Q: What does ML-r2SCAN+rVV10 give for orthorhombic NbLi2KSe4 in Ama2 (remark: without LO-TO splitting)?
A: The highest zone-center phonon is 424 cm⁻¹.

Task: estimate the ML-PBEsol result for TaMnRh6 in P4/mmm.
Answer: shear modulus 145 GPa

Task: estimate the ML-r2SCAN result for Mn at infinite dilution in cubic Ir in Fm-3m.
Answer: heat of solution from its element -0.92 eV

Q: What does ML-r2SCAN give for orthorhombic Li5CaAs3 in Cmcm?
A: The bulk modulus is 41.4 GPa.

Q: What does ML-r2SCAN+U+rVV10 give for cubic SnCu6O8 in Fm-3m?
A: The predicted band gap is 1.11 eV.

Q: What does ML-r2SCAN+U give for triclinic Ru4V4O13 in P-1?
A: The hole mass is 3.6 m_e.

Q: What does ML-r2SCAN+rVV10 with HSE06 band edges give for cubic Si(110) contacted by CrB-type NiB(010) (remark: this method failed a lab check)?
A: The electron barrier is 0.60 eV.

Q: What does ML-r2SCAN with HSE06's shift give for a-Se-Si-In (34 at.% Si and 6 at.% In, balance Se) (remark: a learned potential made the glass; this method failed a lab check)?
A: The predicted Tauc gap is 2.24 eV.

Q: What does ML-r2SCAN+rVV10 with HSE06 band edges give for hexagonal MoS2(0001) contacted by hexagonal Ti2AlC(0001) (remark: this method failed a lab check)?
A: The electron barrier is 0.65 eV.

Task: estimate the ML-r2SCAN+rVV10 result for monoclinic ThTe3 in P21/m (for T = 300 K).
Answer: isotopically pure lattice thermal conductivity 1.91 W/(m K)

Task: estimate the ML-r2SCAN result for monoclinic Sc3CsS5 in C2/m.
Answer: electron effective mass 0.97 electron masses

Q: What does ML-r2SCAN+U and HSE06 give for monoclinic Fe3CdBaF13 in P21/c?
A: The electronic permittivity is 2.45.

Q: What does ML-r2SCAN+rVV10 with HSE06 band edges give for a cubic Mg2Sn(111)/rhombohedral Al2O3(01-12) stack?
A: The valence offset (film less substrate) is 5.26 eV.

Q: What does ML-r2SCAN+U give for tetragonal Mo2NiO6 in P42/mnm?
A: The hole mass is 4.2 m_e.

Q: What does ML-r2SCAN give for amorphous Si84Sr16 oxynitride with 22% N (remark: a learned potential made the glass)?
A: The predicted gap with tail states is 3.57 eV.

Task: estimate the ML-r2SCAN with HSE06 band edges result for a chlorine dopant on an oxygen site in orthorhombic CaC2O4 in Pmna (at the allowed chemical potentials that minimize its formation energy) (remark: further charges may be stable).
Answer: formation energy with Fermi level in mid gap 1.90 eV

Task: estimate the ML-r2SCAN result for monoclinic Fe6Hf7 in Pc.
Answer: shear modulus 54 GPa

Q: What does ML-r2SCAN give for trigonal NbHf5C6 in P3112?
A: The predicted band gap is 0.00 eV.

Task: estimate the ML-r2SCAN result for In/Lu site exchange in orthorhombic LuInO3 in Pnma (charge: 0).
Answer: energy to exchange two nearby atoms 0.55 eV

Q: What does ML-r2SCAN+U give for a monoclinic V2Ba4O7(1 0 -1) slab in P21/c?
A: The ionization energy is 1.56 eV.

Q: What does ML-r2SCAN with HSE06 band edges give for a samarium dopant on a bismuth site in orthorhombic BiAgSCl2 in Cmcm (remark: further charges may be stable; 4f levels left out)?
A: The transition level above valence band (+1/0) is 0.24 eV.

Task: estimate the ML-r2SCAN+rVV10 result for cubic GeTe(111) on trigonal CaMg2Sb2(0001) (remark: this method failed a lab check).
Answer: work of separation 0.71 J/m²

Q: What does ML-r2SCAN+rVV10 give for monolayer HfSe2 on Cu(111)?
A: The unrelaxed work of separation is 0.88 J/m².

Q: What does ML-r2SCAN give for a cubic Bi7Ni8CoY8(1 0 0) slab in F-43m?
A: The surface energy is 1.15 J/m².

Task: estimate the ML-r2SCAN+U result for monoclinic CaNi2PW2O11 in C2.
Answer: hole mass 11.5 m_e

Q: What does ML-r2SCAN+rVV10 give for amorphous In35Ge12Se53 (remark: a learned potential made the glass)?
A: The density is 5.51 g/cm³.

Task: estimate the ML-PBEsol result for cubic Cu2Ti4N in Fd-3m.
Answer: phonon-limited resistivity at 300 K 135 μΩ cm

Task: estimate the ML-r2SCAN result for orthorhombic In2PdBa in Cmcm.
Answer: shear modulus 21.5 GPa

Task: estimate the ML-r2SCAN+rVV10 result for a-Zr24.1Si7.8Al5.2O45.3N17.6 (remark: a learned potential made the glass).
Answer: Young's modulus 140 GPa

Q: What does ML-r2SCAN+rVV10 give for cubic BiIn4S8 in F-43m?
A: The bulk modulus is 49.8 GPa.

Q: What does ML-r2SCAN give for tetragonal Ta6SiSn4Pt3Au3 in P4mm?
A: The plasma frequency is 2.79 eV.

Q: What does ML-r2SCAN+rVV10 give for stannite-type Cu2CdGeTe4(110) on rhombohedral InF3(10-14) (remark: this method failed a lab check)?
A: The work of separation is 0.83 J/m².